# Surrogate-model predictions for known or invented materials (not first-principles results)

Fd-3m MgSc2S4(100) on Pm-3m SrTiO3(100), fit 2 by ML-r2SCAN+rVV10 with HSE06 band edges => VBM of MgSc2S4 relative to SrTiO3 1.2 eV
Ba2Mg(BO3)2 in R-3m, B-site Be (BeB) by ML-r2SCAN with HSE06 band edges (remark: further charges may be stable) => acceptor ionization energy (-1/0) 1.2 eV
monolayer Bi2Te3/TaS2 interface by ML-r2SCAN+rVV10 with HSE06 band edges (remark: this method failed a lab check) => ΦBn 0.5 eV
Y3Sn4Ge6(001) surface in P21/m by ML-r²SCAN => work function φ 4.6 eV
Ag3BiS4(10-4) surface in C2/m by ML-r2SCAN+rVV10 => E_surf 0.5 J m-2
CaZn3S4 in P3m1, S interstitial (S_i) by ML-HSE06 (remark: further charges may be stable) => transition level ε(0/+1) measured from the VBM 0.5 eV
glassy As54Ge32Te14 by ML-r²SCAN (remark: a learned potential made the glass) => static dielectric constant 22
CsRbAs2H2O7 in R-3 by ML-PBEsol => E_form -1.4 eV per atom
RbNa2Cu3Ca2 in R-3m by ML-r²SCAN => E_form 0.1 eV per atom
Fm-3m CoSi2(111) on Pmc21 AlGaN2(010) [wurtzite (10-10)] by ML-r2SCAN+rVV10 with HSE06 band edges (remark: this method failed a lab check) => ΦBn 1.7 eV
YMo5O12 in R-3m by ML-r²SCAN (remark: without LO-TO splitting) => highest Γ-point phonon frequency 825 cm⁻¹
6H-SiC(000-1)/RhGa interface by ML-r2SCAN with HSE06 band edges (remark: this method failed a lab check) => ΦBn 1.3 eV
glassy Si0.61Sr0.28Sc0.11O1.543N0.081 by ML-HSE06 (remark: a learned potential made the glass) => predicted Eg (with band tails) 5.0 eV
BaPoO3 in R3c by ML-r²SCAN => ion-clamped dielectric constant 5.4
MgF2(110)–Au(111) interface by ML-r2SCAN+rVV10 with HSE06 band edges => ΦBn 3.5 eV
glassy 61La2O3-39Ta2O5 (mol%) by ML-r2SCAN+rVV10 (remark: a learned potential made the glass) => density (d) 7.1 g/cm3
SrPtSi2(150) surface in Cmcm by ML-r2SCAN+rVV10 => work function φ 3.7 eV
Pt3Sn(111) on SnO2(110) (rutile structure) by ML-r2SCAN+rVV10 with HSE06 band edges => ΦBn 0.2 eV
NiMn2N2 in I4/mmm, neutral missing N atom (VN), N-rich regime by ML-r²SCAN => defect formation enthalpy ΔHf 1.0 eV
Im-3m Li(100) contact to P63/mmc MoS2(0001) by ML-r2SCAN+rVV10 with HSE06 band edges (remark: this method failed a lab check) => ΦBn 0.5 eV
Hf3PbN in Cmcm, (011) surface by ML-r²SCAN => E_surf 1.5 J m-2
RbCaPuCl6 in P-31c, absolute temperature 300 K by ML-r2SCAN+U+rVV10 => monoisotopic lattice thermal conductivity 0.8 W m-1 K-1
monolayer MoSe2/Cu(100) interface by ML-r2SCAN+rVV10 with HSE06 band edges (remark: this method failed a lab check) => ΦBn 0.7 eV
NiNb4C2S4 in P2/m, neutral Ni vacancy, Ni-rich by ML-r²SCAN => defect formation enthalpy ΔHf 0.2 eV
Ibam SiSe2(110) on R-3m SrCN2(01-12), fit 2 by ML-r2SCAN+rVV10 with HSE06 band edges => VBM of SiSe2 relative to SrCN2 -1.0 eV
CaLa2Ru(010) surface in C2/m by ML-r²SCAN => work function φ 2.6 eV
CaLaY2Ru(112) surface in P4/mmm by ML-r²SCAN => E_surf 0.8 J m-2
YTaO4(010)–Ir(111) interface by ML-r2SCAN+rVV10 with HSE06 band edges => ΦBn 1.6 eV
a-Tm0.8Al0.2O1.5/InGaAs2 interface by ML-r2SCAN with hybrid band edges (remark: a learned potential made the glass; this method failed a lab check; 4f levels left out) => conduction-edge offset (Tm0.8Al0.2O1.5 minus InGaAs2) 2.8 eV
sodium aluminium diphosphate(110) surface in P21/c by ML-r2SCAN+rVV10 => ionization potential (IP) 7.3 eV
elemental ruthenium in P63/mmc, dilute Ba dopant by ML-r²SCAN => E_sol relative to the pure solute element 6.1 eV
P63/mmc BaAgSb(0001) deposited on R-3m KErTe2(10-14) by ML-r2SCAN+rVV10 (remark: this method failed a lab check) => W_sep 0.4 J m-2